Surrogate-model predictions

| formula | method | remark | work of separation [J m-2] |
|---|---|---|---|
| TaB2(10-11) (P6/mmm)/YSi2(10-10) (P6/mmm) | estimated r2SCAN+rVV10 | - | 2.01 |
| WP2(111) (Cmc21)/6H SiC(10-10) | estimated r2SCAN+rVV10 | this method failed a lab check: work of separation | 2.72 |